Rough figures, taken from calculations and perturbed at random

Within approximate HSE06, the first-neighbour pair formed by one Fe atom in place of a host Ga atom and the Li_Ga substitutional defect in β-Ga2O3 is found to have a binding energy (positive if they attract) (Fe_Ga(0) + Li_Ga(-2) → Fe_Ga–Li_Ga(-2)) of 0.07 eV.
The interstitial Zn atom [0] in cubic BN was studied in approximate r2SCAN (remark: At the highest saddle the closed shell isn't the lowest electronic state), where its migration energy (in all three dimensions) equals 4.14 eV.
Within approximate HSE06, C in place of one O atom next to F replacing an O atom in ferroelectric orthorhombic HfO2 is found to have a binding energy (positive if they attract) (C_O(-2) + F_O(+1) → C_O–F_O(-1)) of 0.61 eV.
Within approximate HSE06, the O monovacancy paired with an empty Zr lattice site at nearest-neighbour distance in HfZrO4 [Pc] (an ordered alloy) (remark: the host may rearrange around v_O–v_Zr(+2); a lower state of v_O–v_Zr(+2) may be missing; the host may rearrange around v_O–v_Zr(+1)) is found to have a location of ε(+2/+1) above the valence band edge of 1.12 eV.
Within approximate HSE06, the Ca_Al-N_O pair in α-Al2O3 (remark: Ca_Al–N_O(+4) can rearrange into a lower defect; Ca_Al–N_O(+4) may not be converged; the host may rearrange around Ca_Al–N_O(+4)) is found to have a binding energy (positive if they attract) (Ca_Al(+1) + N_O(+3) → Ca_Al–N_O(+4)) of 2.51 eV.
S on N's site next to interstitial N in alpha-GaN was studied in approximate HSE06, where its binding energy (positive if they attract) (Fermi level at the conduction band's bottom) equals 0.54 eV.
A nearest-neighbor pair of zinc in place of one aluminum atom and silicon replacing an aluminum atom in wurtzite AlN was studied in approximate HSE06 (remark: at or just beyond a band edge in HSE06), where its transition level above valence band (0/-2) equals 5.96 eV.
Within approximate HSE06, Zr at a Si site next to a vacancy on the Si site in α-quartz SiO2 (remark: Zr_Si–v_Si(-2) can rearrange into a lower defect; Zr_Si–v_Si(-2) may not be converged; Zr_Si–v_Si can rearrange into a lower defect) is found to have a position of the -1/-2 level above the VBM of 5.61 eV.
Within approximate HSE06, the F-on-C substitution directly beside the C-on-Si substitution in 4H-SiC is found to have a complex binding energy, C_Si(0) + F_C(+1) → C_Si–F_C(+1) of 1.13 eV.
Zr migration by the vacancy mechanism in Rh [Fm-3m] (fcc, on Rh's site, paired with a vacancy of Rh) was studied in approximate r2SCAN, where its kinetic barrier to long-range diffusion (in all three dimensions) equals 2.27 eV.
One Ca atom in place of a host Y atom as a nearest neighbour of a vacant Y site in bixbyite Y2O3 was studied in approximate HSE06 (remark: Ca_Y–v_Y(-4) may not be converged), where its complex binding energy, Ca_Y(-1) + v_Y(-3) → Ca_Y–v_Y(-4) equals -0.85 eV.
C on the O sublattice paired with the Sn_In substitutional defect at nearest-neighbour distance in bixbyite In2O3 [Ia-3] was studied in approximate HSE06, where its binding energy, neutral complex from neutral partners equals 0.69 eV.
Within approximate HSE06, C at a N site next to substitutional P on the Si sublattice in beta-Si3N4 is found to have a charge-conserving binding energy for C_N(0) + P_Si(+1) → C_N–P_Si(+1) of 0.49 eV.
Within approximate HSE06, Nb on Zr's site next to interstitial O in monoclinic ZrO2 [P21/c] (remark: Nb_Zr–O_i(-3) is lower with its parts further apart; the host may rearrange around Nb_Zr–O_i(-3)) is found to have a E(-2/-3) − E_VBM of 5.26 eV.
A nearest-neighbor pair of P at a Si site and B on the Si site in SiGe, ordered as zinc blende (the real alloy is random) was studied in approximate HSE06 (remark: B_Si–P_Si(0) can rearrange into a lower defect; B_Si(-1) can rearrange into a lower defect; P_Si(+1) can rearrange into a lower defect), where its binding energy with pair and constituents neutral equals 0.99 eV.
Within approximate HSE06, a single O vacancy paired with the F-on-O substitution at nearest-neighbour distance in rutile SnO2 is found to have a binding energy (positive if they attract) (F_O(+1) + v_O(0) → F_O–v_O(+1)) of -0.04 eV.